Estimates for ideal, clean interfaces

Formula  Method  Remark  Work of separation per unit area [J/m²]
Tc (10-10) (P6_3/mmc) on top of CdSe (110) (F-43m)  surrogate r²SCAN+rVV10  this method failed a lab check: work of separation  1.9
Cr2AlC (0001) (P6_3/mmc) on top of YAg (111) (Pm-3m)  surrogate r²SCAN+rVV10  -  3
Al2O3 (100) (C2/m) on top of BaMg2P2 (0001) (P-3m1)  surrogate r²SCAN+rVV10  -  0.5
KHoS2 (10-14) (R-3m) on top of SnS (100) (Pnma)  surrogate r²SCAN+rVV10  -  0.6
LaP (100) (Fm-3m) on top of MgF2 (100) (P4_2/mnm)  surrogate r²SCAN+rVV10  -  0.4
WC (10-11) (P-6m2) on top of CaZrO3 (100) (Pnma)  surrogate r²SCAN+rVV10  this method failed a lab check: work of separation  2.1
Cu3Sn (100) (Pmmn) on top of MgAl2O4 (111) (Fd-3m)  surrogate r²SCAN+rVV10  this method failed a lab check: work of separation  1.9
HfRu (100) (Pm-3m) on top of RhSi (110) (P2_13)  surrogate r²SCAN+rVV10  -  4.5